# Output of a DFT surrogate for real and hypothetical materials

| Crystal | Space group | System | Method | E_form [eV] |
|---|---|---|---|---|
| strontium palladium germanide SrPd2Ge2 | No. 139 | neutral V_Ge center, Ge-rich | ML-r2SCAN meta-GGA | 1.6 |